Estimated by a model fitted to DFT

R-3m Ba3P2O8(0001) on R-3 ZnSnF6(01-12) was studied in ML-estimated r2SCAN+rVV10, where its work of separation equals 0.3 J/m².

an YAg(110) [Pm-3m]/Mo3B2(110) [P4/mbm] stack was studied in ML-estimated r2SCAN+rVV10, where its work of separation equals 3.9 J/m².

a Hf5Te4(110) [I4/m]/zinc hexafluorostannate (01-12) [R-3] stack was studied in ML-estimated r2SCAN+rVV10 (remark: this method failed a lab check: work of separation), where its work of separation equals 0.8 J/m².

Within ML-estimated r2SCAN+rVV10, a silver indium selenide (101) [I-42d]/zinc telluride (110) [F-43m] stack is found to have a work of separation of 0.3 J/m².

a molybdenum dioxide (100) [P42/mnm]/zirconia(101) [P42/nmc] stack was studied in ML-estimated r2SCAN+rVV10 (remark: this method failed a lab check: work of separation), where its work of separation equals 0.9 J/m².

Within ML-estimated r2SCAN+rVV10, a magnesium sulfide (100) [Fm-3m]/Ba2ZrO4(001) [I4/mmm] stack is found to have a work of separation of 0.5 J/m².

an ErMg(110) [Pm-3m]/ZrW2(111) [Fd-3m] stack was studied in ML-estimated r2SCAN+rVV10, where its work of separation equals 3.6 J/m².

P63/mmc Co(10-10) on P-421m AgYTe2(100) was studied in ML-estimated r2SCAN+rVV10 (remark: this method failed a lab check: work of separation), where its work of separation equals 1.7 J/m².

Within ML-estimated r2SCAN+rVV10, a copper(111) [Fm-3m]/lead telluride (100) [Fm-3m] stack (remark: this method failed a lab check: work of separation) is found to have a work of separation of 1.4 J/m².

a titanium monoselenide (10-10) [P63/mmc]/hafnium oxide (110) [Pca21] stack was studied in ML-estimated r2SCAN+rVV10 (remark: this method failed a lab check: work of separation), where its work of separation equals 0.9 J/m².

a silver(100) [Fm-3m]/SrBiO3(010) [P21/c] stack was studied in ML-estimated r2SCAN+rVV10 (remark: this method failed a lab check: work of separation), where its work of separation equals 1.4 J/m².

a phosphorus pentoxide (100) [Pnma]/NaInSe2(10-14) [R-3m] stack was studied in ML-estimated r2SCAN+rVV10, where its work of separation equals 0.2 J/m².

a TaNi2(110) [I4/mmm]/YRh2(100) [Fd-3m] stack was studied in ML-estimated r2SCAN+rVV10, where its work of separation equals 3.8 J/m².

a SrSn2As2(0001) [R-3m]/boron nitride (0001) [P63/mmc] stack was studied in ML-estimated r2SCAN+rVV10 (remark: this method failed a lab check: work of separation), where its work of separation equals 0.3 J/m².

a HoTl(111) [Pm-3m]/Pt2Te3(0001) [R-3m] stack was studied in ML-estimated r2SCAN+rVV10, where its work of separation equals 1.6 J/m².

a vanadium(100) [Im-3m]/ZrPtGe(100) [Pnma] stack was studied in ML-estimated r2SCAN+rVV10, where its work of separation equals 3.8 J/m².

a magnesium boron nitride (10-10) [P63/mmc]/zirconia(100) [P42/nmc] stack was studied in ML-estimated r2SCAN+rVV10, where its work of separation equals 1.9 J/m².

Within ML-estimated r2SCAN+rVV10, a ScPd3(110) [Pm-3m]/cadmium telluride (110) [F-43m] stack (remark: this method failed a lab check: work of separation) is found to have a work of separation of 1.7 J/m².

Within ML-estimated r2SCAN+rVV10, a lanthanum bismuthide (100) [Fm-3m]/iridium oxide (100) [P42/mnm] stack is found to have a work of separation of 2.6 J/m².

Pa-3 PtAs2(110) on Imma NiFe2O4(100) [spinel (110)] was studied in ML-estimated r2SCAN+rVV10, where its work of separation equals 1.5 J/m².

Within ML-estimated r2SCAN+rVV10, a calcium(100) [Fm-3m]/K2PtS2(001) [Immm] stack (remark: this method failed a lab check: work of separation) is found to have a work of separation of 0.5 J/m².

Within ML-estimated r2SCAN+rVV10, a Cr5B3(001) [I4/mcm]/PtSn2(111) [Fm-3m] stack is found to have a work of separation of 2.9 J/m².

Within ML-estimated r2SCAN+rVV10, a platinum(111) [Fm-3m]/niobium nitride (10-10) [P-6m2] stack is found to have a work of separation of 2.8 J/m².

a Ti3InN(100) [Pm-3m]/platinum ditelluride (0001) [P-3m1] stack was studied in ML-estimated r2SCAN+rVV10, where its work of separation equals 1.7 J/m².

Fd-3m YIr2(110) on Pnma Na2S5(011) was studied in ML-estimated r2SCAN+rVV10 (remark: this method failed a lab check: work of separation), where its work of separation equals 3 J/m².

Within ML-estimated r2SCAN+rVV10, a Sc3InN(110) [Pm-3m]/Li2PdO2(001) [Immm] stack (remark: this method failed a lab check: work of separation) is found to have a work of separation of 2.7 J/m².

Within ML-estimated r2SCAN+rVV10, a TmTl(100) [Pm-3m]/CuBSe2(101) [I-42d] stack (remark: this method failed a lab check: work of separation) is found to have a work of separation of 2.6 J/m².

an iron(100) [Im-3m]/AlInAs2(100) [P-4m2] [zincblende (110)] stack was studied in ML-estimated r2SCAN+rVV10 (remark: this method failed a lab check: work of separation), where its work of separation equals 2.5 J/m².

a diiron boride (101) [I4/mcm]/tungsten(100) [Pm-3n] stack was studied in ML-estimated r2SCAN+rVV10, where its work of separation equals 5.2 J/m².

Within ML-estimated r2SCAN+rVV10, a BaAg5(0001) [P6/mmm]/nickel phosphorus trisulfide (001) [C2/m] stack (remark: this method failed a lab check: work of separation) is found to have a work of separation of 0.9 J/m².

Within ML-estimated r2SCAN+rVV10, the diniobium carbide (01−12)–rhodium(111) interface (remark: this method has passed no lab check, and failed one on pairs that react) is found to have a work of separation of 4.5 J/m².

Within ML-estimated r2SCAN+rVV10, a silver(100) [Fm-3m]/tungsten mononitride (10-10) [P-6m2] stack is found to have a work of separation of 1.4 J/m².